Surrogate-model predictions

4H-SiC, indium–cobalt defect pair (In_C–Co_C) / ML-estimated HSE06 (remark: shallow levels aren't counted) / (0/-) acceptor level below the conduction band: 1.04 eV
polar orthorhombic HfO₂ [Pca2₁], scandium–beryllium defect pair (Sc_Hf–Be_Hf) / ML-predicted HSE06 (remark: shallow levels aren't counted) / (-/3-) transition level below the conduction band: 4.25 eV